Formula, Space group, Case, Functional, Result
Sr2ZnO3, Immm, -, ML-r2SCAN meta-GGA, c-axis hole effective mass 2.60 m_0
Pb3 Ta8, "R3̄m, rhombohedral", -, ML-r2SCAN meta-GGA, interband contribution to ε2 at 5 eV 14.0
LaCoGe, Pnma, -, ML-r2SCAN meta-GGA, cv at 298 K 0.265 kJ/(kg K)
Be1 Hg1 Te2, "I4̄2d, tetragonal", neutral tellurium vacancy defect, ML-r²SCAN+rVV10, ΔM_tot per vacancy 0.002 Bohr magnetons
Cr1 P1, "Pnma, orthorhombic", -, ML-r2SCAN meta-GGA, real relative permittivity (n² − k²) at 633 nm 8.4
Ba2 Pd6 Pt1, "P3̄m1, trigonal", -, ML-r2SCAN meta-GGA, interband contribution to ε2 at 1.25 eV 25.7
Pt6AgTe2, Cmmm, -, ML-r2SCAN meta-GGA, minimum unscreened plasma energy over polarizations 3.06 eV
F6 Ni1 Pb1 Tl2, "P2₁/c, monoclinic", -, ML-r²SCAN+rVV10, net magnetic moment μ 0.000 μ_B/atom